Estimates for ideal, clean interfaces

crystal, functional, remark, work of separation [J/m²]
cubic CsBr(110) with a rhombohedral Ni₃S₂(101̄1) overlayer, estimated r2SCAN+rVV10, this method failed a lab check: work of separation, 0.36
B₂₇-TiB(001) with a NaCl-type ErAs(100) overlayer, estimated r2SCAN+rVV10, -, 2.12
cubic ScB₁₂(110) with a pyrochlore Bi₂Ru₂O₇(110) overlayer, estimated r2SCAN+rVV10, -, 3.56
rhombohedral Fe₂O₃(0001) with a hexagonal BaAgSb(0001) overlayer, estimated r2SCAN+rVV10, -, 1.5
NiAs-type RhTe(101̄0) with a tetragonal WSi₂(001) overlayer, estimated r2SCAN+rVV10, -, 1.81
rutile IrO₂(110) with a tetragonal TiAl(110) overlayer, estimated r2SCAN+rVV10, -, 4.63
I4/mcm TlInTe2(110) on Cmcm BaZnOS(010), estimated r2SCAN+rVV10, -, 0.38
hexagonal YCuO₂(112̄0) with a tetragonal SrNb₄O₆(001) overlayer, estimated r2SCAN+rVV10, this method failed a lab check: work of separation, 1.64
Pb(111) on MoB(110) (α-MoB structure), estimated r2SCAN+rVV10, "this method has passed no lab check, and failed one on pairs that react", 1.7
cubic LiBr(100) with a cubic ZnAl₂O₄(100) overlayer, estimated r2SCAN+rVV10, -, 1.08
marcasite-type NiSb₂(010) with a cubic MgPd(110) overlayer, estimated r2SCAN+rVV10, -, 1.61
cubic TaN(100) with a hexagonal CuS(0001) overlayer, estimated r2SCAN+rVV10, -, 2.22